Machine-learning estimates for materials that may not exist (not simulated directly).

## amorphous P0.6Si0.4O1.46N0.16/GaN stack
ML-r2SCAN with hybrid band edges results
remark: a learned potential made the glass; this method failed a lab check
electron barrier: 4.37 eV

## Mg7BeTe8 [F-43m], Te migration by the interstitial mechanism, path: the easiest
ML-r2SCAN+rVV10 on a learned potential's paths results
migration barrier: 0.34 eV

## intermetallic CaMg2Gd [P4/mmm, #123]
ML-r2SCAN results
shear modulus: 20.2 GPa

## cubic TbHg(100) on monoclinic TiS3(001)
ML-r2SCAN+rVV10 results
remark: this method failed a lab check
work of separation: 3.96 J/m²